| formula | space group | system | theory | remark | result |
|---|---|---|---|---|---|
| (001) orthorhombic K2GdBr5 surface | Pnma, #62 | - | ML-r2SCAN+rVV10 | - | E_surf 0.23 J m-2 |
| GaP–GaAs1−xPx (x = 0.9375) heterointerface, (110) orientation, at the in-plane lattice constant of GaP | - | - | ML-HSE06+SOC | this method failed a lab check | VBM of GaP relative to GaAs0.0625P0.9375 -0.05 eV |
| monoclinic NaTiO(FeO3) | Pm, #6 | (001) slab | ML-r2SCAN | - | ionization potential (IP) 4.56 eV |
| Al3Sc5O12 | Ia-3d | - | ML-r2SCAN | - | ε∞ 3.75 |
| (22-1) monoclinic K4Ti3S14 surface | C2/c, #15 | from the bulk band edges | ML-HSE06 | - | ionization potential (IP) 5.12 eV |
| VPt/In2AsP (110) Schottky junction | - | - | ML-r2SCAN | - | interfacial energy σ 0.79 J m-2 |
| trirutile-type MgTa2O6 | - | W_Ta defect, in the growth environment that most promotes this defect | ML-r2SCAN with HSE06 band edges | further charges may be stable | defect formation energy E^f for a mid-gap Fermi level -0.21 eV |
| orthorhombic BaSbF5 | Pbcm, #57 | - | ML-r2SCAN | - | hole eff. mass 5.2 mₑ |